strontium hafnate/YLuO3 interface, (001) orientation, at the in-plane lattice constant of LaYO3 by an ML model of a dielectric-dependent hybrid+SOC (remark: this method failed a lab check) → band offset CBM(second layer) − CBM(first layer) 0.70 eV
SrHfxTi1−xO3 (x = 0.75)/strontium hafnate interface, (001) orientation, at the in-plane lattice constant of PbHf0.5Ti0.5O3 by an ML model of a dielectric-dependent hybrid+SOC (remark: this method failed a lab check) → band offset CBM(second layer) − CBM(first layer) 1.29 eV
KxNa1−xTaO3 (x = 0.5)/BaxPb1−xTiO3 (x = 0.5) interface, (001) orientation, at the in-plane lattice constant of AgTaO3 by an ML model of a dielectric-dependent hybrid+SOC (remark: this method failed a lab check) → band offset CBM(second layer) − CBM(first layer) -0.30 eV
SrxCa1−xHfO3 (x = 0.5)/strontium stannate interface, (001) orientation, at the in-plane lattice constant of KNbO3 by an ML model of a dielectric-dependent hybrid+SOC (remark: this method failed a lab check) → band offset CBM(second layer) − CBM(first layer) -2.22 eV
KNb0.5Sb0.5O3/KTaO3 on GdScO3(001) by an ML model of a dielectric-dependent hybrid+SOC (remark: this method failed a lab check) → band offset CBM(second layer) − CBM(first layer) -0.56 eV
BiAlxLu1−xO3 (x = 0.75)/silver niobate interface, (001) orientation, at the in-plane lattice constant of PbTiO3 by an ML model of a dielectric-dependent hybrid+SOC (remark: this method failed a lab check) → band offset CBM(second layer) − CBM(first layer) -0.74 eV
lead titanate/NaTaxNb1−xO3 (x = 0.5) interface, (001) orientation, at the in-plane lattice constant of KTaO3 by an ML model of a dielectric-dependent hybrid+SOC (remark: this method failed a lab check) → band offset CBM(second layer) − CBM(first layer) 0.06 eV
β-In2O3/β-Al0.5In0.5GaO3 on β-Al0.5Ga1.5O3(−201) by an ML model of a dielectric-dependent hybrid+SOC (remark: this method failed a lab check) → band offset CBM(second layer) − CBM(first layer) 1.04 eV